1. P63/mmc PtSb(10-10) on Pm-3m Sr3SnO(110): ML-r2SCAN+rVV10 (remark: this method failed a lab check) work of separation W_sep 1.4 J/m^2
2. Pm-3m NbIr3(100) on I4/m Ba2CaWO6(101), fit 3: ML-r2SCAN+rVV10 (remark: this method failed a lab check) work of separation W_sep 1.5 J/m^2
3. cubic YSe(100) grown on monoclinic As2S3(010): ML-r2SCAN+rVV10 (remark: this method failed a lab check) work of separation W_sep 1.2 J/m^2
4. GaSe(0001) (P63/mmc) grown on cubic HoAuSn(110): ML-r2SCAN+rVV10 (remark: this method failed a lab check) work of separation W_sep 0.5 J/m^2
5. TiO2(101) (I41/amd) grown on cubic BaSnO3(100): ML-r2SCAN+rVV10 (remark: this method failed a lab check) work of separation W_sep 1.3 J/m^2
6. tetragonal YB4(100) grown on orthorhombic InGaN2(010) [wurtzite (10-10)]: ML-r2SCAN+rVV10 (remark: this method failed a lab check) work of separation W_sep 2.6 J/m^2
7. orthorhombic ScAlN2(100) [wurtzite (11-20)] grown on tetragonal AgAlSe2(103): ML-r2SCAN+rVV10 (remark: this method failed a lab check) work of separation W_sep 1.4 J/m^2
8. cubic PaIr3(111) grown on rhombohedral MgAl2Se4(0001): ML-r2SCAN+rVV10 (remark: this method failed a lab check) work of separation W_sep 0.8 J/m^2
9. hexagonal InN(11-20) grown on hexagonal InGaO3(10-12): ML-r2SCAN+rVV10 (remark: this method failed a lab check) work of separation W_sep 2.1 J/m^2
10. rhombohedral Y2C(0001) grown on tetragonal FePt(101): ML-r2SCAN+rVV10 (remark: this method failed a lab check) work of separation W_sep 3.4 J/m^2
11. cubic Cs2PbCl6(111) grown on orthorhombic Ta3N5(001): ML-r2SCAN+rVV10 (remark: this method failed a lab check) work of separation W_sep 0.7 J/m^2
12. Cmcm SrSn(111) on P6/mmm NbAu2(10-10): ML-r2SCAN+rVV10 (remark: this method failed a lab check) work of separation W_sep 2.5 J/m^2
13. Fm-3m NiSi2(110) on P4/mmm FePt(001): ML-r2SCAN+rVV10 (remark: this method failed a lab check) work of separation W_sep 4.1 J/m^2
14. tetragonal YSi2(103) grown on hexagonal AuSn(0001): ML-r2SCAN+rVV10 (remark: this method failed a lab check) work of separation W_sep 1.8 J/m^2
15. hexagonal WB2(0001) grown on trigonal HfS2(0001): ML-r2SCAN+rVV10 (remark: this method failed a lab check) work of separation W_sep 2.0 J/m^2
16. hexagonal GaS(0001) grown on cubic NaI(110): ML-r2SCAN+rVV10 (remark: this method failed a lab check) work of separation W_sep 0.2 J/m^2